Machine-learning estimates, not calculations

GaSb in F-43m, Mo migration by the interstitial mechanism, zinc-blende, charge +1 | surrogate r2SCAN | rate-limiting migration barrier 0.93 eV
HfO2 in Pca21, complex of Si substituting for Hf and a single Sc atom replacing Hf at nearest-neighbour separation | ML-estimated HSE06 (remark: shallow levels aren't counted) | thermodynamic +1/0 level above the valence band 0.73 eV
3C-SiC, As on C's site next to Cl on Si's site | ML-HSE06 | complex binding energy, As_C(+1) + Cl_Si(+1) → As_C–Cl_Si(+2) 0.47 eV
rutile SnO2, Si substituting for Sn with Hf occupying one Sn site as its nearest neighbour | ML-predicted HSE06 | binding energy (positive if they attract) (Hf_Sn(0) + Si_Sn(0) → Hf_Sn–Si_Sn(0)) 0.16 eV
Si-I, Au occupying one Si site and Pd substituting for Si side by side | ML-predicted HSE06 | defect-pair binding energy for Au_Si(0) + Pd_Si(+1) → Au_Si–Pd_Si(+1) 1.48 eV
bromellite (BeO), Cd_Be substitutional defect immediately neighbouring substitutional Ba on the Be site | ML-HSE06 | neutral binding energy 0.16 eV
alpha-quartz SiO2, single Hf atom replacing Si directly beside the C_i defect | surrogate HSE06 | binding energy (positive if they attract) (Hf_Si(0) + C_i(+1) → Hf_Si–C_i(+1)) 0.47 eV
monoclinic ZrO2, complex of Ta at a Zr site and an extra, interstitial Mn atom | ML-estimated HSE06 (remark: shallow levels aren't counted) | transition level above valence band (+2/+1) 3.29 eV
zinc-blende GaAs, Lu_Ga-H_i complex | ML-estimated HSE06 | binding energy (positive if they attract) (between neutral defects) 0.29 eV
ZnS in F-43m, +1 state of the interstitial Pd atom, zinc-blende | ML-r2SCAN | migration barrier 0.32 eV
bixbyite Sc2O3, In on the Sc site next to a Co_i interstitial | surrogate HSE06 (remark: shallow levels aren't counted) | transition level above valence band (0/-1) 4.99 eV
β-Ga2O3 in C2/m, Ga atom at an interstitial site paired with an extra, interstitial Li atom | surrogate HSE06 | binding energy evaluated at mid-gap -0.84 eV
cubic Y2O3 in Ia-3, Si on Y's site next to Sr on Y's site | ML-predicted HSE06 | binding energy (positive if they attract) (Fermi level at mid-gap) 0.58 eV
wurtzite AlN, Si on N's site next to a vacancy of Al | ML-predicted HSE06 | Fermi-level-dependent binding energy at mid-gap 4.03 eV
NiSi in Pnma, Se hopping via vacancies, orthorhombic, on Ni's site, paired with a vacancy of Ni | estimated r2SCAN | migration barrier 2.34 eV
GeO2 in P3121, Mn(i) in charge state +3, α-quartz | ML-HSE06 | diffusion barrier 0.35 eV